Calculated results with some random noise added

[approximate HSE06] InGaZnO4 in P2/m, Sn on Ga's site next to a vacancy of In, an ordered alloy (remark: Sn_Ga–v_In(-1) can rearrange into a lower defect; Sn_Ga–v_In(-2) can rearrange into a lower defect; Sn_Ga–v_In can rearrange into a lower defect): transition level below conduction band (-1/-2) = 1.63 eV
[approximate HSE06] diamond cubic Si, Zn_Si–Fe_i center (remark: at or just beyond a band edge in HSE06): transition level above valence band (+1/0) = 0.23 eV
[approximate HSE06] bixbyite In2O3 in Ia-3, Mo on In's site next to interstitial H: binding energy (positive if they attract) (between neutral defects) = -0.92 eV
[approximate HSE06] zircon-type HfSiO4, F_O–Y_Hf center (remark: the host may rearrange around F_O–Y_Hf(-2); the host may rearrange around F_O(-1)): binding energy (positive if they attract) (Fermi level at the conduction band's bottom) = -0.43 eV
[approximate HSE06] monoclinic HfO2, N_O–H_i center: binding energy (positive if they attract) (N_O(-1) + H_i(+1) → N_O–H_i(0)) = 1.07 eV
[approximate HSE06] α-quartz SiO2, C_Si–Zr_Si center: binding energy (positive if they attract) (C_Si(+1) + Zr_Si(0) → C_Si–Zr_Si(+1)) = 1.31 eV
[approximate HSE06] wurtzite AlN, Ga_Al–N_i center: binding energy (positive if they attract) (between neutral defects) = -0.24 eV
[approximate HSE06] wurtzite GaN in P63mc, Cd on Ga's site next to Cd on Ga's site: transition level below conduction band (0/-1) = 3.04 eV
[approximate r2SCAN] Y3Al5O12 in Ia-3d, Ge migration by the interstitial mechanism, garnet, charge +2: migration barrier (along [1 1 -1]) = 0.69 eV
[approximate HSE06] 4H-SiC, silicon-vacancy-assisted migration of silicon-site sulfur, charge state +1, unpaired electrons: 1: migration barrier (within the (0 0 1) plane) = 5.92 eV
[approximate HSE06] beta-Ga2O3 in C2/m, #12, Hf_Ga–Li_Ga center: binding energy (positive if they attract) (Hf_Ga(+1) + Li_Ga(0) → Hf_Ga–Li_Ga(+1)) = 0.51 eV
[approximate r2SCAN] monoclinic ZrO2, zirconium-vacancy-assisted migration of zirconium-site scandium, charge state -5 (remark: The guest and the vacancy have formal charges of one sign, so they may repel, and be kept together only by the definition): migration barrier (along [0 0 1]) = 2.45 eV
[approximate HSE06] zinc-blende GaP, V_Ga–V_P center: transition level below conduction band (+2/+1) = 2.12 eV
[approximate HSE06] HfZrO4 in Pc, vacancy of Hf next to interstitial H, an ordered alloy (remark: the host may rearrange around v_Hf–H_i(0); the host may rearrange around v_Hf(-1); v_Hf can rearrange into a lower defect): binding energy (positive if they attract) (v_Hf(-1) + H_i(+1) → v_Hf–H_i(0)) = 1.41 eV
[approximate HSE06] rhombohedral LaAlO3, Pt_i migration, charge state +2: migration barrier (in all three dimensions) = 4.11 eV
[approximate HSE06] α-Al2O3 in R-3c, #167, Ca_Al–Cl_O center: binding energy (positive if they attract) (Ca_Al(+1) + Cl_O(+1) → Ca_Al–Cl_O(+2)) = 0.6 eV